ML estimates (not simulated directly).

formula, symmetry, system, functional, remark, result
monoclinic Rb2Mg(TeO3)2, "C2/m, monoclinic", -, ML-r2SCAN shifted to the HSE06 gap, -, energy at which direct absorption first reaches 10 per micrometre 4.79 eV
monoclinic TbTl2In3B4C2O18, "P21, monoclinic", -, ML-r2SCAN+rVV10, -, elastic constant C13 69 GPa
orthorhombic Ba2ScTi2Ni10P7, "Pnma, orthorhombic", -, ML-DFT (r2SCAN), -, interband ε2 at 0.5 eV 52
monoclinic K4Mn6Pd3Au8S, "C2/m, monoclinic", -, ML-DFT (r2SCAN), -, electronic density of states at the Fermi level N(EF) 0.288 per eV per atom
tetragonal Sc2Pd4SnTa, "P4/mmm, tetragonal", -, ML-DFT (r2SCAN), -, interband ε2 at 1.25 eV 25.3
orthorhombic LaScCu3P2SO14, "Cmc21, orthorhombic", -, ML-DFT (r2SCAN), -, vt 3.23 km/s
Sn2H3CNbO3F2, P-1, -, ML-r2SCAN+rVV10, -, longitudinal sound velocity 3.25 km/s
triclinic K3Li3Tl3Cl5F10, "P1, triclinic", -, ML-DFT (r2SCAN), -, r2SCAN gap without SOC 2.67 eV
orthorhombic KLiPaSe3, "Cmcm, orthorhombic", T = 300 K, ML-r2SCAN+rVV10, -, volumetric heat capacity at constant volume 1.43 MJ/(m³ K)
tetragonal Zr5In, "P4/mmm, tetragonal", -, ML-DFT (r2SCAN), -, bare Drude plasma energy 3.89 eV
triclinic C6H8Au2O4, "P-1, triclinic", -, ML-hybrid DFT (HSE06), -, predicted band gap with SOC 3.68 eV
SrZnPtGa2, Imm2, -, ML-DFT (r2SCAN), -, average interband dielectric loss factor ε″ over the 800–2500 nm band 30.5
Hg0.6875Zn0.3125S0.1875Se0.8125/In0.5Al0.5As on GaAs(001), -, -, ML-HSE06 with spin–orbit coupling, -, predicted Eg(In0.5Al0.5As) 1.52 eV
monoclinic Lu2CuGe2O8, "Cm, monoclinic", -, ML-DFT (r2SCAN), -, elastic constant C13 83 GPa
orthorhombic Sr2PuO4, "Pbam, orthorhombic", -, ML-DFT (r2SCAN), -, energy distance to the next-lowest conduction band with the same spin orientation 0.01 eV
amorphous Al2O3-P2O5 (molar ratio 83:17), -, -, ML-r2SCAN+rVV10, a learned potential made the glass, average nearest-neighbor bond length 1.763 Å